monoclinic Mg(HSeO₃)₂·4H₂O [C2/c] | ML-r2SCAN+rVV10 (remark: without LO-TO splitting) | maximum zone-center phonon frequency (no LO-TO splitting): 3603 cm⁻¹
Cu3FeO4 [P-3m1] | ML-r2SCAN (remark: without LO-TO splitting) | maximum zone-center phonon frequency (no LO-TO splitting): 629 cm⁻¹
orthorhombic Ca₂InAlO₅ [Cmc2₁] | ML-r2SCAN (remark: without LO-TO splitting) | maximum zone-center phonon frequency (no LO-TO splitting): 783 cm⁻¹
trigonal BaBi₂Sb₂Te₇ [P-3m1] | ML-r2SCAN+rVV10 (remark: without LO-TO splitting) | maximum zone-center phonon frequency (no LO-TO splitting): 166 cm⁻¹
tetragonal Th₃TiO₈ [I-42m] | ML-HSE06 (remark: without LO-TO splitting) | maximum zone-center phonon frequency (no LO-TO splitting): 734 cm⁻¹
BaSr7Al4Nb4O24 [P-43m] | ML-PBE0 (remark: without LO-TO splitting) | maximum zone-center phonon frequency (no LO-TO splitting): 863 cm⁻¹
hexagonal Sr₂YAl₉ [P6₃/mmc] | ML-r2SCAN (remark: without LO-TO splitting) | maximum zone-center phonon frequency (no LO-TO splitting): 354 cm⁻¹
monoclinic La₁₅GdO₂₄ [C2] | ML-r2SCAN+U (remark: without LO-TO splitting) | maximum zone-center phonon frequency (no LO-TO splitting): 520 cm⁻¹
MnCr2S6 [C2/m] | ML-r2SCAN+rVV10 (remark: without LO-TO splitting) | maximum zone-center phonon frequency (no LO-TO splitting): 371 cm⁻¹
rhombohedral potassium chlorate(V) [R3m] | ML-r2SCAN (remark: without LO-TO splitting) | maximum zone-center phonon frequency (no LO-TO splitting): 968 cm⁻¹
orthorhombic YAuGa [Cmm2] | ML-r2SCAN (remark: without LO-TO splitting) | maximum zone-center phonon frequency (no LO-TO splitting): 199 cm⁻¹
monoclinic Lu₂ZnO₄ [C2] | ML-r2SCAN (remark: without LO-TO splitting) | maximum zone-center phonon frequency (no LO-TO splitting): 638 cm⁻¹
monoclinic HoYO₂(O₂) [Cm] | ML-HSE06 (remark: without LO-TO splitting) | maximum zone-center phonon frequency (no LO-TO splitting): 914 cm⁻¹
CrNpOSe2 [C2/m] | ML-r2SCAN (remark: without LO-TO splitting) | maximum zone-center phonon frequency (no LO-TO splitting): 478 cm⁻¹
rhombohedral NbVCo₂Sn₈ [R-3m] | ML-r2SCAN (remark: without LO-TO splitting) | maximum zone-center phonon frequency (no LO-TO splitting): 255 cm⁻¹
triclinic FrBa₂BiAs₅BrO₇ [P-1] | ML-r2SCAN+rVV10 (remark: without LO-TO splitting) | maximum zone-center phonon frequency (no LO-TO splitting): 772 cm⁻¹
monoclinic BaGeTe₂ [C2/c] | ML-r2SCAN+rVV10 (remark: without LO-TO splitting) | maximum zone-center phonon frequency (no LO-TO splitting): 164 cm⁻¹
monoclinic Sc₂OSe₂ [P2₁/c] | ML-r2SCAN (remark: without LO-TO splitting) | maximum zone-center phonon frequency (no LO-TO splitting): 534 cm⁻¹
monoclinic SrSnGeO₅ [C2/c] | ML-HSE06 (remark: without LO-TO splitting) | maximum zone-center phonon frequency (no LO-TO splitting): 856 cm⁻¹
tetragonal CsRb₃Li₁₂Si₄O₁₆ [I4/m] | ML-r2SCAN (remark: without LO-TO splitting) | maximum zone-center phonon frequency (no LO-TO splitting): 960 cm⁻¹
orthorhombic MgS₂ [Pnnm] | ML-r2SCAN (remark: without LO-TO splitting) | maximum zone-center phonon frequency (no LO-TO splitting): 467 cm⁻¹
KCuHfSeS2 [Cmcm] | ML-r2SCAN (remark: without LO-TO splitting) | maximum zone-center phonon frequency (no LO-TO splitting): 311 cm⁻¹
Na2BiF5 [P312] | ML-r2SCAN (remark: without LO-TO splitting) | maximum zone-center phonon frequency (no LO-TO splitting): 434 cm⁻¹
FeGa2SnO6 [P1] | ML-r2SCAN+U (remark: without LO-TO splitting) | maximum zone-center phonon frequency (no LO-TO splitting): 674 cm⁻¹
monoclinic SrY₂HfS₇ [C2] | ML-r2SCAN (remark: without LO-TO splitting) | maximum zone-center phonon frequency (no LO-TO splitting): 420 cm⁻¹
orthorhombic SnAlO(BO₃) [Pnma] | ML-r2SCAN (remark: without LO-TO splitting) | maximum zone-center phonon frequency (no LO-TO splitting): 1363 cm⁻¹
triclinic Sr₃La₄ZnSi₂O₁₄ [P-1] | ML-r2SCAN (remark: without LO-TO splitting) | maximum zone-center phonon frequency (no LO-TO splitting): 922 cm⁻¹
InAsO3 [R-3] | ML-r2SCANh (remark: without LO-TO splitting) | maximum zone-center phonon frequency (no LO-TO splitting): 774 cm⁻¹
monoclinic Be₄MoW₃N₈O₄ [P2₁/c] | ML-r2SCAN (remark: without LO-TO splitting) | maximum zone-center phonon frequency (no LO-TO splitting): 1059 cm⁻¹
Sr5SeS4 [C2/m] | ML-r2SCAN (remark: without LO-TO splitting) | maximum zone-center phonon frequency (no LO-TO splitting): 241 cm⁻¹
hexagonal Ta₁₅Al₃₂Re₅ [P-6m2] | ML-r2SCAN (remark: without LO-TO splitting) | maximum zone-center phonon frequency (no LO-TO splitting): 440 cm⁻¹
trigonal RbAsP₂O₈ [P-3] | ML-r2SCAN (remark: without LO-TO splitting) | maximum zone-center phonon frequency (no LO-TO splitting): 1248 cm⁻¹